Neural-network predictions for materials that may not exist (not first-principles results):

We ran ML-r2SCAN+rVV10 on C4H6F2S6 (space group P-1) and found that its predicted change in the smallest direct energy gap per unit volumetric strain is 1.07 eV. When CaMnAl2O6 (space group C2/c) (T = 300 K) is calculated with ML-r2SCAN+U, the off-diagonal contribution to lattice thermal conductivity in percent is 6.4. We ran ML-r²SCAN on Mg6Sc2PdRh15 (space group R-3m) and found that its r.m.s. Fermi speed is 3.52 ×10⁵ m/s. We ran ML-r²SCAN on Ba6Zn5Au (space group Cmmm) and found that its unscreened Drude ħω_p is 4.02 eV. When Ti8SnAs7Ru8 (space group Pnma) is calculated with ML-r²SCAN, the L* is 79.4. When Sc4CuAu3 (space group Im-3m) is calculated with ML-r²SCAN, the cohesive energy is 4.51 eV per atom. When La3NiSn3 (space group C2/m) is calculated with ML-r²SCAN, the plasma frequency along the direction where it is highest is 1.95 eV. When Sc2Ru12Ge7 (space group P-6) is calculated with ML-r²SCAN, the width of the hyperbolic region is 0.000 eV. When Ba3La3Sn4Sb2 (space group R3) is calculated with ML-r2SCAN+rVV10, the width of the hyperbolic region is 0.000 eV. When a neutral N vacancy in Ti3N (space group R-3c) is calculated with ML-r²SCAN, the change in total cell magnetization due to one vacancy is -0.003 μB. We ran ML-r²SCAN on YSc2Zr4Si4 (space group Immm) and found that its absorptive part of the interband relative permittivity at 1.5 eV is 20.4. We ran ML-r2SCAN+rVV10 and r2SCAN on Li3NbS4 (space group P-43m) and found that its electron Fröhlich parameter αe is 1.43.